ML-r2SCAN predicts that Zr3Pd4Ag2 (C2/m) has a N(E<sub>F</sub>) of 0.508 per eV per atom.
ML-r2SCAN+rVV10 gives C<sub>10</sub>H<sub>12</sub>Cl<sub>2</sub>As<sub>2</sub> (P2<sub>1</sub>/c, No. 14) a density-of-states mass of conduction electrons of 4.2 m₀.